Machine-learning estimates, not calculations

crystal & symmetry & system & method & remark & result \\
\hline
monoclinic HfO2 & P21/c & La on Hf's site next to interstitial F & ML-HSE06 & shallow levels aren't counted & (0/+) CTL above the VBM 0.41 eV \\
beta-Si3N4 & P63/m & O on N's site next to interstitial Fe & ML-HSE06 & shallow levels aren't counted & (0/+) CTL above the VBM 3.29 eV \\
zinc blende GaAs & - & Cu at an interstitial site adjacent to vanadium at an interstitial site & surrogate HSE06 & shallow levels aren't counted & (+/2+) CTL above the VBM 0.79 eV \\
hafnon (HfSiO4) & - & P–Sr complex (P_Si–Sr_Hf) & ML-estimated HSE06 & shallow levels aren't counted & (5−/3−) CTL above the VBM 7.11 eV \\
diamond cubic Si & Fd-3m & Pd on Si's site next to interstitial Cl & ML-estimated HSE06 & shallow levels aren't counted & (−/0) CTL above the VBM 0.98 eV \\
monoclinic ZrO2 & No. 14 & Sn–vacancy complex (Sn_Zr–Vac_O) & estimated HSE06 & shallow levels aren't counted & (0/2+) CTL above the VBM 3.06 eV \\
fluorite CaF2 & - & Lu–N complex (Lu_Ca–N_i) & ML-HSE06 & shallow levels aren't counted & (+/2+) CTL above the VBM 3.08 eV \\
zinc blende GaP & - & Mg–Ni complex (Mg_Ga–Ni_i) & ML-estimated HSE06 & shallow levels aren't counted & (−/0) CTL above the VBM 0.98 eV \\
cubic AlAs & - & Ge–Na complex (Ge_Al–Na_Al) & ML-HSE06 & shallow levels aren't counted & (−/0) CTL above the VBM 0.46 eV \\
wurtzite GaN & P63mc & C on N's site next to interstitial F & ML-HSE06 & shallow levels aren't counted & (−/0) CTL above the VBM 1.82 eV \\
Ga1 In1 O4 Zn1 & No. 10 & Ag–Al complex (Ag_Zn–Al_Ga), an ordered alloy & ML-estimated HSE06 & shallow levels aren't counted & (−/0) CTL above the VBM 0.96 eV \\
w-AlN & - & As–Ti complex (As_N–Ti_Al) & ML-HSE06 & shallow levels aren't counted & (2+/3+) CTL above the VBM 0.22 eV \\
4H-SiC & - & O–S complex (O_Si–S_C) & ML-predicted HSE06 & shallow levels aren't counted & (−/0) CTL above the VBM 2.76 eV \\
bixbyite In2O3 & Ia-3 & Ge on In's site next to Sr on In's site & surrogate HSE06 & shallow levels aren't counted & (0/+) CTL above the VBM 0.5 eV \\
β-Ga2O3 & C2/m & interstitial Li next to interstitial O & ML-estimated HSE06 & shallow levels aren't counted & (−/+) CTL above the VBM 2.61 eV \\
α-quartz SiO2 & No. 154 & B–Li complex (B_Si–Li_Si) & ML-estimated HSE06 & shallow levels aren't counted & (2−/−) CTL above the VBM 3.58 eV \\
rock salt MgO & - & C–N complex (C_O–N_O) & estimated HSE06 & shallow levels aren't counted & (0/+) CTL above the VBM 3.14 eV \\
c-BN & - & In–Mn complex (In_B–Mn_B) & ML-estimated HSE06 & shallow levels aren't counted & (+/2+) CTL above the VBM 0.72 eV \\
wurtzite ZnO & P63mc & C on O's site next to Sr on Zn's site & surrogate HSE06 & shallow levels aren't counted & (0/+) CTL above the VBM 1.36 eV \\
corundum (Al2O3) & - & C–Cr complex (C_Al–Cr_i) & estimated HSE06 & shallow levels aren't counted & (3+/4+) CTL above the VBM 1.09 eV \\
bromellite (BeO) & - & Ta–vacancy complex (Ta_Be–Vac_O) & estimated HSE06 & shallow levels aren't counted & (0/+) CTL above the VBM 6.14 eV \\
zircon-type ZrSiO4 & - & B–Zr complex (B_Zr–Zr_Si) & ML-estimated HSE06 & shallow levels aren't counted & (−/0) CTL above the VBM 1.18 eV \\
2H-WSe2 & P63/mmc & S on Se's site next to interstitial N & estimated HSE06 & shallow levels aren't counted & (0/+) CTL above the VBM 0.71 eV \\
2H-WS2 & No. 194 & Ta–Ti complex (Ta_W–Ti_W) & ML-HSE06 & shallow levels aren't counted & (3−/2−) CTL above the VBM 1.24 eV \\